compound	symmetry	case	method	remark	result
Si(001)–PdPb$_{2}$ interface, with Mg segregation	-	-	ML-DFT-r2SCAN	-	energy per unit interface area 0.52 J/m^2
K$_{3}$Ta$_{3}$Te$_{6}$Pt$_{2}$S$_{4}$	P6$_{3}$/mmc	(10-10) surface	ML-DFT-r2SCAN	-	E$_{vac}$ − E$_{VBM}$ 4.15 eV
Mg$_{5}$CdTeRh$_{2}$S$_{8}$	P-1	-	ML-DFT-r2SCAN	-	static dielectric constant κ 17.4
ZnO(10-10)–Sc$_{5}$Si$_{3}$ interface	-	-	ML-DFT-r2SCAN	-	energy per unit interface area -3.68 J/m^2
Ba2SrNi2Ge5	Cmmm	-	ML-DFT-r2SCAN	-	bulk modulus K 57 GPa
Cu$_{2}$MgI$_{4}$	P-3m1	-	ML-DFT-HSE06	-	estimated electronic band gap 3.26 eV
LaSc$_{0.5}$Lu$_{0.5}$O$_{3}$/KTa$_{0.25}$Nb$_{0.75}$O$_{3}$ interface, strained to SrSnO$_{3}$ (001)	-	-	an ML model of a dielectric-dependent hybrid+SOC	this method failed a lab check	valence-band offset (LaSc$_{0.5}$Lu$_{0.5}$O$_{3}$ minus KTa$_{0.25}$Nb$_{0.75}$O$_{3}$) 0.11 eV
GaSb/GaAs$_{0.9375}$Sb$_{0.0625}$ interface, strained to InAs (110)	-	-	ML-HSE06+SOC	this method failed a lab check	conduction-band offset (GaAs$_{0.9375}$Sb$_{0.0625}$ minus GaSb) -0.98 eV